Learned estimates of DFT results for real and hypothetical materials:

We ran ML-HSE06 on a-Ga$_{34}$As$_{25}$Te$_{35}$Se$_6$ (remark: a learned potential made the glass) and found that its predicted gap without tail states is 1.8 eV.

When amorphous Si74Ta21Y5 oxide is calculated with ML-HSE06 (remark: a learned potential made the glass), the predicted gap with tail states is 5.3 eV.

When amorphous 26.9Al$_2$O$_3$–50.7SiO$_2$–22.4Sc$_2$O$_3$ (mol%) is calculated with ML-HSE06 (remark: a learned potential made the glass), the predicted gap with tail states is 5.5 eV.

We ran ML-HSE06 on a-La$_{0.61}$Ga$_{0.26}$Mg$_{0.13}$O$_{0.763}$N$_{0.448}$ (remark: a learned potential made the glass) and found that its predicted gap with tail states is 3.2 eV.